Properties predicted by machine learning (not first-principles results)

With ML-r2SCAN+rVV10, we obtain for Bi2SnAs3 (space group I4/mmm, #139) a states at the Fermi level of 0.361 per eV per atom.

Calculations on the (10-11) surface of Rh3Tl2S2 (space group R-3m) with ML-DFT-r2SCAN yield a tensile surface stress averaged over directions of 0.73 N/m.